Ra$_7$Ba$_{25}$O$_{32}$ in P-6m2, #187 by ML-PBEsol+U → static relative permittivity 32.8